# Values estimated by a neural network for real and hypothetical materials

Compound & Symmetry & Theory & Result \\
\hline
SnAs2S6 & R3 & ML-r²SCAN+rVV10 & effective mass (holes) 1.5 m_0 \\
monoclinic KNaFe$_2$O$_4$ & Cm & ML-r2SCAN & effective mass (holes) 7 m_0 \\
C3H8ClNO2 & P2/m & ML-r²SCAN+rVV10 & effective mass (holes) 6 m_0 \\
Si21H18O7 & P1 & ML-r²SCAN+rVV10 & effective mass (holes) 2.0 m_0 \\
K6RbIBr4Cl2 & P1 & ML-r²SCAN+rVV10 & effective mass (holes) 5 m_0 \\
AlInGa3MoO12 & R-3 & ML-r²SCAN+rVV10, averaged at 300 K & ⟨m$_h$*⟩ 4 m_0 \\
monoclinic Ce$_2$HfThMg$_4$N$_8$ & P2/m & ML-r2SCAN & effective mass (holes) 1.2 m_0 \\
monoclinic Ba$_2$(PSe$_4$)I & P2$_1$/c & ML-r2SCAN & effective mass (holes) 1.3 m_0 \\
orthorhombic Al$_2$Zn$_6$Ge$_6$Se$_4$S$_5$ & Pmm2 & ML-r²SCAN+rVV10 & effective mass (holes) 0.3 m_0 \\
trigonal Ac$_2$SnClF & P-3m1 & ML-r²SCAN+rVV10 & effective mass (holes) 1.2 m_0 \\
monoclinic C$_4$H$_{14}$Br$_4$N$_2$Sn & P2$_1$/c & ML-r²SCAN+rVV10 & effective mass (holes) 4 m_0 \\
monoclinic Ag$_{10}$Sb$_2$TeS$_7$ & C2 & ML-r²SCAN+rVV10 & effective mass (holes) 1.3 m_0 \\